Output of a DFT surrogate for known or invented materials (not first-principles results)

With ML-r2SCAN with HSE06 band edges, we obtain for hydrogen in an interstitial position in CdZn<sub>4</sub>Se<sub>5</sub> in #82 (growth conditions most conducive to defect formation) (remark: further charges may be stable) a defect formation energy at mid-gap of 1.9 eV.
With ML-r2SCAN+rVV10, we obtain for As<sub>8</sub>Te<sub>3</sub> in #166 a formation energy per atom of 0.0 eV per atom.
With ML-DFT (r2SCAN), we obtain for Ta4TiMo in C2/m a G-modulus of 64 GPa.
Calculations on a-WMo (atomic ratio W:Mo = 71:29) with ML-DFT (r2SCAN) (remark: a learned potential made the glass) yield a mass density of 16.0 g cm⁻³.
With ML-r2SCAN+rVV10, we obtain for monolayer MoSe2 on Td-WTe2 a rigid work of separation of 0.3 J/m².
Calculations on Na(110)/PtCoO<sub>2</sub>(11−20) with ML-r2SCAN+rVV10 (remark: this method failed a lab check) yield a separation work of 2.0 J/m².
Calculations on S migration by the vacancy mechanism in La3NiGaS7 in P63 (charge: -2, path: the easiest) with ML-r2SCAN on a learned potential's paths yield an E<sub>m</sub> of 1.1 eV.
Calculations on crystalline ReNi on amorphous ZrO2 with ML-DFT (r2SCAN) (remark: a learned potential made the glass) yield an unrelaxed work of adhesion of 2.4 J/m².
With ML-r2SCAN with HSE06 band edges, we obtain for Al on Ti's site in Sr2TiSnSi2O10 in P-1 (remark: further charges may be stable) a charge-state transition level (0/−1) referenced to the VBM of 1.6 eV.
Calculations on MgPdSe<sub>3</sub> in #182 with ML-DFT (r2SCAN) yield a hole effective mass of 1.0 m0.
Calculations on La<sub>2</sub>NiAl<sub>6</sub>Si<sub>4</sub>(10-14) in #166 with ML-DFT (r2SCAN) yield a surface energy per unit area of 1.0 J/m².
Calculations on YFe<sub>2</sub>(10-10) in #194 with ML-r2SCAN+rVV10 yield a surface energy per unit area of 1.6 J/m².
Calculations on interstitial H in Ca3HfZr2N6 in C2/m with ML-r2SCAN with HSE06 band edges (remark: further charges may be stable) yield a charge-state transition level (+1/0) referenced to the VBM of 1.4 eV.
Calculations on a rhombohedral PdCoO<sub>2</sub>(0001)/fcc Au(111) stack, coincidence cell 2 with ML-r2SCAN+rVV10 (remark: this method failed a lab check) yield an ideal work of separation (W<sub>sep</sub>) of 3.7 J/m².
Calculations on ZrIr<sub>2</sub> in contact with Ga<sub>2</sub>AsP(110) with ML-DFT (r2SCAN) yield an interfacial energy of 0.7 J/m².
Calculations on a dilute Sb impurity in fcc copper with ML-DFT (r2SCAN) yield a solution energy relative to the elemental solute of 0.9 eV.
Calculations on a nitrogen-on-scandium antisite in GaScN<sub>2</sub> in #122 with ML-r2SCAN with HSE06 band edges (remark: further charges may be stable) yield a charge-state transition level (0/−1) referenced to the VBM of 2.4 eV.
Calculations on a cubic CaF<sub>2</sub>(110)/orthorhombic Ru<sub>2</sub>Si(010) stack with ML-r2SCAN+rVV10 (remark: this method failed a lab check) yield an ideal work of separation (W<sub>sep</sub>) of 0.7 J/m².
With ML-r2SCAN+rVV10, we obtain for amorphous Si74Hf18Zr8 oxide (remark: a learned potential made the glass) an energy of formation ΔE<sub>f</sub> of -3.1 eV per atom.
Calculations on Sr2Pr9Nb3WO26 in P1 with ML-r2SCAN+D4 yield a total (electronic + ionic) dielectric constant of 21.
Calculations on Ni<sub>7</sub>BeSi<sub>3</sub> in #160 with ML-DFT-PBEsol yield a G-modulus of 65 GPa.
Calculations on FeSb<sub>4</sub>Mo<sub>2</sub>Ru in #123 with ML-hybrid DFT (HSE06) yield a predicted VBM–CBM gap of 0.0 eV.
Calculations on Ca<sub>2</sub>MgP<sub>2</sub> in #36 with ML-DFT (r2SCAN) yield a hole effective mass of 0.8 m0.
With ML-r2SCAN+rVV10, we obtain for a neutral missing silver atom in Ag<sub>2</sub>BiCuSe<sub>4</sub> in #121 (Ag-rich) a formation enthalpy of 0.5 eV.